NiSi2(110)–1L-GaSe interface | ML-r2SCAN+rVV10 with HSE06 band edges (remark: this method failed a lab check) | electron barrier 1.3 eV
Sb(01-12)–1L-InSe interface | ML-r2SCAN+rVV10 with HSE06 band edges (remark: this method failed a lab check) | electron barrier 0.3 eV
Zn(10-10)–1L-ZrS3 interface | ML-r2SCAN+rVV10 with HSE06 band edges (remark: this method failed a lab check) | electron barrier 0.1 eV
Cu(100)–1L-α-In2Se3 (octahedral In down) interface | ML-r2SCAN+rVV10 with HSE06 band edges (remark: this method failed a lab check) | electron barrier -0.4 eV
TaN(100)–1L-SnS interface | ML-r2SCAN+rVV10 with HSE06 band edges (remark: this method failed a lab check) | electron barrier 0.7 eV
TiTe2–1L-GeSe interface | ML-r2SCAN+rVV10 with HSE06 band edges (remark: this method failed a lab check) | electron barrier 1.6 eV
monolayer SnSe2 on NbSe2 | ML-r2SCAN+rVV10 with HSE06 band edges (remark: this method failed a lab check) | electron barrier 0.6 eV
VTe2–1L-HfSe2 interface | ML-r2SCAN+rVV10 with HSE06 band edges (remark: this method failed a lab check) | electron barrier 0.3 eV
monolayer WSSe (S side down) on Ni(100) | ML-r2SCAN+rVV10 with HSE06 band edges (remark: this method failed a lab check) | electron barrier 0.7 eV
monolayer WSSe (S side down) on ZrSiTe | ML-r2SCAN+rVV10 with HSE06 band edges (remark: this method failed a lab check) | electron barrier 0.9 eV
monolayer SnO on Nb2CS2 | ML-r2SCAN+rVV10 with HSE06 band edges (remark: this method failed a lab check) | electron barrier 3.1 eV
monolayer HfS2 on Ta(111) | ML-r2SCAN+rVV10 with HSE06 band edges (remark: this method failed a lab check) | electron barrier 0.5 eV